{"formula": "V4Co5Mo", "sg": "P-62m", "xc": "ML-r2SCAN meta-GGA", "reflectance (450 nm) [%]": 61.3}
{"formula": "Sr2RhCu3V4", "sg": "P-4m2", "xc": "ML-r2SCAN meta-GGA", "reflectance (450 nm) [%]": 49.2}
{"formula": "Mg10Ir2Pd3Au20", "sg": "Pmmm", "xc": "ML-r2SCAN meta-GGA", "reflectance (450 nm) [%]": 58.6}
{"formula": "Ho2Sc3Si20Ni3Au3", "sg": "P4/mmm", "xc": "ML-r2SCAN meta-GGA", "reflectance (450 nm) [%]": 54.8}